These calculated values have been blurred a little, so none is exact.

We consider a substitutional Te impurity (Ge or Si site) at the Si0.5Ge0.5-on-Si(111) interface (1.95×10¹⁴ atoms/cm²) (remark: the alloy is an ordered stand-in), for which the approximate r²SCAN relative energy E_rel on an interior Si lattice site (main interface site taken as zero) is about 0.06 eV.
Here the energy of an interstitial in bulk In0.5Al0.5As relative to the main interface site for the In0.5Al0.5As/In0.5Ga0.5As(001) heterojunction with an interfacial F interstitial (1.44×10¹⁴ atoms/cm²) is given by approximate HSE06 as about 0.02 eV.
When a substitutional Ge impurity (Al or Ga site) at the Al0.25Ga0.75N/GaN(0001) interface (2.85×10¹⁴ atoms/cm²) is treated with approximate HSE06, the relative energy (Ga site in bulk-like GaN vs. main interface site) is 0.0 eV.
Density functional theory with approximate HSE06 puts the energy change on moving the impurity from the main interface site to a substitutional site in the first germanium atomic layer for Sn in place of Ge at the interface of GaAs on Ge(001) (1.55×10¹⁴ per cm²) at 0.01 eV.
The approximate r²SCAN E(Ga site, 5th atomic layer of GaN) − E(main interface site) for a substitutional Fe impurity (Al or Ga site) at the Al0.25Ga0.75N/GaN(0001) interface (2.85×10¹⁴ atoms/cm²) is about -0.03 eV.
Property: energy at an interstitial site in the interface with respect to the main interfacial site; system: the AlAs/GaAs(001) heterojunction with an interfacial Cl interstitial (1.56×10¹⁴ atoms/cm²); approximate HSE06 value: about -0.03 eV.
We consider B in place of Al or Ga at the interface of Al0.5Ga0.5As on GaAs(001) (1.56×10¹⁴ per cm²), for which the approximate r²SCAN relative energy (Ga site in bulk-like GaAs vs. main interface site) is -0.02 eV.
For selenium substituted for germanium or silicon at the interface of Ge grown on Si(111) (1.95×10¹⁴ atoms/cm²), the ΔE (substituting for Si in Si atomic layer 2, relative to the main interface site) expected from approximate HSE06 is about 0.01 eV.
Note on B substituting for Al, Ga or In at the In0.5Al0.5P/In0.5Ga0.5P(001) interface (1.55×10¹⁴ atoms/cm²): relative energy (In site in bulk-like In0.5Al0.5P vs. main interface site) with approximate r²SCAN is 0.2 eV.
Note that the approximate HSE06 relative energy (Al site in bulk-like In0.5Al0.5As vs. main interface site) for a substitutional Mg impurity (Al or In site) at the In0.5Al0.5As/InP(001) interface (1.43×10¹⁴ atoms/cm²) is 0.03 eV.
Result for Br as an interstitial at the interface of Ge on Si(111) (1.95×10¹⁴ per cm²) (remark: another sort of site lies lower), approximate HSE06 level, energy at an interstitial site in the interface with respect to the main interfacial site: about 0.00 eV.
Density functional theory with approximate r²SCAN puts the energy of an interstitial in bulk In0.5Al0.5P relative to the main interface site for the In0.5Al0.5P/In0.5Ga0.5P(001) heterojunction with an interfacial H interstitial (1.55×10¹⁴ atoms/cm²) at 0.06 eV.
